Neural-network predictions for materials that may not exist (not simulated directly)

* Fe2Am3B2Te3 (No. 139): ML-r²SCAN enthalpy of formation -0.77 eV/atom
* Ca2Hf7O16 (No. 125): ML-HSE (remark: without LO-TO splitting) maximum zone-center phonon frequency (no LO-TO splitting) 803 cm-1
* amorphous Hf47Ta44Lu9 oxide: ML-r²SCAN (remark: a learned potential made the glass) static dielectric constant ε_0 18.2
* largely disordered AlIr deposited on a-Al2O3: ML-r²SCAN (remark: a learned potential made the glass) unrelaxed interfacial separation energy per unit area 2.71 J/m2
* Sr4La3TbGa8Pt3Rh (P1), Ga and Sr on each other's sites, charge: 0: ML-r²SCAN antisite pair formation energy (nearby sites) 2.01 eV
* Sr4Ag6Sb3Te3SeS (No. 139): ML-r2SCAN+rVV10 incompressibility 55 GPa
* Ca2PtO4 (No. 189): ML-r2SCAN+U enthalpy of formation -2.19 eV/atom
* non-crystalline Se63Sb28Ba9: ML-r2SCAN+rVV10 (remark: a learned potential made the glass) ρ 5.15 g/cm^3